ML estimates for real and hypothetical materials (not simulated directly)

When Li5Pr4Si4O16F (I-4) is calculated with ML-DFT (r2SCAN), the static dielectric constant is 11.5.

When the (11-22) surface of Ir3Sn2Bi (P6/mmm) is calculated with ML-DFT (r2SCAN), the work function is 4.57 eV.

When the (001) face of SrNdAlGeO6 (P4/n, No. 85) is calculated with ML-DFT (r2SCAN), the surface energy is 1.44 J/m2.

We ran ML-hybrid DFT (HSE06) on RaMgBiH (P3m1) and found that its predicted band gap is 1.82 eV.

When the (01-18) face of Cs2Cu3Sb2 (R-3m, No. 166) is calculated with ML-DFT (r2SCAN), the surface energy is 0.23 J/m2.

When a dilute Co solute in Pt (Fm-3m) is calculated with ML-DFT (r2SCAN), the heat of solution from its element is -0.65 eV.

We ran ML-r2SCAN+rVV10 with HSE06 band edges on the ML GaTe/IrO2(110) interface (remark: this method failed a lab check) and found that its electron barrier is 1.35 eV.

When AgIn2Br7 (R-3m, No. 166) is calculated with ML-hybrid DFT (HSE06), the predicted band gap is 2.50 eV.

We ran ML-r2SCAN+rVV10 with HSE06 band edges on Zn on Tb's site in RbTbCdS3 (Cmcm) (remark: further charges may be stable; 4f levels left out) and found that its transition level above valence band (0/-1) is 0.93 eV.

When Sb on diamond(001) is calculated with ML-DFT (r2SCAN), the interface energy is 4.17 J/m².

We ran ML-DFT (r2SCAN) on LaSmO3 (Pnma) and found that its electronic permittivity is 4.35.

When Mg2Zn15Ga21Mo7Pt28 (Cm, No. 8) is calculated with ML-DFT (r2SCAN), the bulk modulus is 171 GPa.